# Predictions of a model fitted to DFT for known or invented materials

Task: estimate the ML-DFT-r2SCAN result for MgAl2TiO6 [P1].
Answer: effective mass of electrons 7.7 m_e

Task: estimate the ML-r2SCAN+rVV10 result for Tl(ClO3)3 [P2].
Answer: effective mass of electrons 2.48 m_e

Task: estimate the ML-DFT-r2SCAN result for Li3Sm6Y12Te3O38 [Pna21].
Answer: effective mass of electrons 8.5 m_e

Q: What does ML-r2SCAN+U give for NiSc$_2$SbO$_6$ [No. 24]?
A: The effective mass of electrons is 2.32 m_e.